Learned estimates of DFT results for possibly hypothetical materials (not calculations).

| Compound | Space group | Theory | Estimated smallest direct gap [eV] |
|---|---|---|---|
| LuPO4 | I41/amd | ML-r2SCAN+D4 | 7.01 |
| TlBa2YCu2O7 | P4/mmm | ML-HSE | 2.57 |
| InHfTaN4 | P41 | ML-r²SCAN | 1.16 |
| CsNa2Mg6Sb5 | Fm-3m | ML-r2SCAN+rVV10 | 1.40 |